# Properties predicted by machine learning (not first-principles results)

an ML model of a dielectric-dependent hybrid with spin–orbit coupling run on PbSnO3/CaZrO3 on Ba0.5Pb0.5ZrO3(001) (remark: this method failed a lab check) finished: conduction band offset E_c(second layer) − E_c(first layer) = 2.1 eV
ML-r2SCAN+rVV10 with HSE06 band edges run on SiO2(001) (I-42d)/CuInTe2(001) heterojunction finished: valence band offset E_v(film) − E_v(substrate) = -4.3 eV
ML-r2SCAN and r2SCAN+rVV10 run on orthorhombic magnesium gallium arsenide Mg3Ga2As4 in Pnnm finished: ε_s = 22
ML-r2SCAN meta-GGA run on monoclinic AsCu6La4P2Sc2 in C2/c finished: free-carrier plasma frequency = 2.1 eV
ML-r2SCAN meta-GGA run on HfO2 covered by crystalline W3MoC4, with 7 interfacial O atoms per nm² (remark: a learned potential made the glass) finished: unrelaxed work of adhesion = 2.6 J/m²
ML-r2SCAN+rVV10 with HSE06 band edges run on ML PtS2 in contact with PdTe2 (remark: this method failed a lab check) finished: E_c − E_F at the interface = 0.7 eV
ML-r2SCAN meta-GGA run on orthorhombic Sr2Pt3Ga5 intermetallic in Ibam finished: estimated band gap = 0.0 eV
ML-r2SCAN+D4 run on monoclinic yttrium ruthenium silicide Y2RuSi2 in C2/m, (11-2) face finished: E_vac − E_F = 3.7 eV